Estimated by a model fitted to DFT

surrogate r2SCAN+rVV10 gives Fm-3m Pb(111) on Im-3m Cr(111) an ideal work of separation of 2.22 J/m².

surrogate r2SCAN+rVV10 predicts that Y(0001) deposited on YAlO3(010) (remark: this method failed a lab check: a work of adhesion's change between two substrates) has an ideal work of separation of 3.16 J/m².

surrogate r2SCAN+rVV10 predicts that the hexagonal ZrB2(10-11)/cubic V3Si(100) interface has an ideal work of separation of 3.98 J/m².

surrogate r2SCAN+rVV10 gives the CsCl-type SmRh(110)/TiO2(100) [P42/mnm] interface (remark: this method failed a lab check: work of separation) an ideal work of separation of 1.78 J/m².

surrogate r2SCAN+rVV10 predicts that the C15 YRh2(110)/tetragonal ZrO2(100) interface (remark: this method failed a lab check: work of separation) has an ideal work of separation of 1.98 J/m².

surrogate r2SCAN+rVV10 predicts that the cubic LaRh2(110)/B2 VTc(110) interface has an ideal work of separation of 4.37 J/m².

surrogate r2SCAN+rVV10 gives Ca(111) on MoO3(100) (molybdite structure) (remark: this method failed a lab check: a work of adhesion's change between two substrates) an ideal work of separation of 4.07 J/m².

surrogate r2SCAN+rVV10 predicts that the tetragonal BaWO4(001)/orthorhombic Sr2Sn(001) interface has an ideal work of separation of 0.71 J/m².

surrogate r2SCAN+rVV10 predicts that the cubic LaCd(110)/tetragonal BaTiO3(100) interface (remark: this method failed a lab check: work of separation) has an ideal work of separation of 2.5 J/m².

surrogate r2SCAN+rVV10 gives the fcc Al(110)/hexagonal Ru(10-10) interface an ideal work of separation of 4.24 J/m².

surrogate r2SCAN+rVV10 gives I-4 ZnAl2Se4(100) on Ibam SiS2(010) an ideal work of separation of 0.15 J/m².

surrogate r2SCAN+rVV10 predicts that the hexagonal AuSn(10-10)/rhombohedral Bi2GeTe4(0001) interface (remark: this method failed a lab check: work of separation) has an ideal work of separation of 0.44 J/m².

surrogate r2SCAN+rVV10 predicts that the orthorhombic Cr3C2(001)/orthorhombic PdS2(001) interface (remark: this method failed a lab check: work of separation) has an ideal work of separation of 2.42 J/m².

surrogate r2SCAN+rVV10 predicts that Fm-3m PbTe(100) on P-3m1 SrMg2Bi2(10-11) has an ideal work of separation of 0.65 J/m².

surrogate r2SCAN+rVV10 gives the cubic LaRu2(100)/cubic LaPt2(100) interface an ideal work of separation of 3.75 J/m².

surrogate r2SCAN+rVV10 predicts that the rhombohedral NiCl2(0001)/4H SiC(0001)B interface has an ideal work of separation of 0.49 J/m².

surrogate r2SCAN+rVV10 gives the tetragonal CoPt(100)/orthorhombic RuB2(100) interface an ideal work of separation of 3.75 J/m².

surrogate r2SCAN+rVV10 predicts that the hexagonal Hf3Al3C5(0001)/zinc-blende ZnTe(111)B interface (remark: this method failed a lab check: work of separation) has an ideal work of separation of 1.32 J/m².

surrogate r2SCAN+rVV10 predicts that Fd-3m MgRh2O4(111) on P63mc AlN(0001)A has an ideal work of separation of 4.05 J/m².

surrogate r2SCAN+rVV10 gives the tetragonal BaCu2O2(001)/cubic CdS(100) interface an ideal work of separation of 1.44 J/m².

surrogate r2SCAN+rVV10 gives the orthorhombic YGe(111)/tetragonal Ti2N(110) interface an ideal work of separation of 2.66 J/m².

surrogate r2SCAN+rVV10 predicts that the orthorhombic PdGe(011)/hexagonal NbSe2(0001) interface has an ideal work of separation of 1.01 J/m².

surrogate r2SCAN+rVV10 gives the rutile IrO2(100)/cubic HfC(100) interface an ideal work of separation of 2.48 J/m².

surrogate r2SCAN+rVV10 gives F-43m YNiBi(110) on F-43m Li2AgSb(110) an ideal work of separation of 1.91 J/m².

surrogate r2SCAN+rVV10 gives the orthorhombic V2B3(111)/cubic NiAl(110) interface an ideal work of separation of 3.15 J/m².

surrogate r2SCAN+rVV10 gives the tetragonal TiAl(001)/cubic Mg3NF3(100) interface (remark: this method failed a lab check: work of separation) an ideal work of separation of 1.47 J/m².

surrogate r2SCAN+rVV10 predicts that Os(0001) deposited on HfSiO4(101) (remark: this method failed a lab check: a work of adhesion's change between two substrates) has an ideal work of separation of 1.21 J/m².

surrogate r2SCAN+rVV10 predicts that P-3m1 Zr5Te6(10-10) on P42/mnm TaO2(110) has an ideal work of separation of 1.75 J/m².

surrogate r2SCAN+rVV10 gives P-6m2 InSe(0001) on P-3m1 MgCl2(0001) an ideal work of separation of 0.15 J/m².

surrogate r2SCAN+rVV10 predicts that the rock-salt TbAs(100)/pyrite-type PdAs2(100) interface has an ideal work of separation of 1.34 J/m².

surrogate r2SCAN+rVV10 gives Fm-3m Ca(100) on Fm-3m MgO(100) (remark: this method failed a lab check: work of separation) an ideal work of separation of 0.25 J/m².

surrogate r2SCAN+rVV10 gives the orthorhombic Pd2B(110)/cubic SrTe(100) interface (remark: this method failed a lab check: work of separation) an ideal work of separation of 1.15 J/m².